Rough figures, taken from calculations and perturbed at random

Crystal	Case	Theory	Ε(+2/0) referenced to the valence band edge [eV]
monoclinic HfO2	S_O-Ti_Hf pair	approximate HSE06	2.48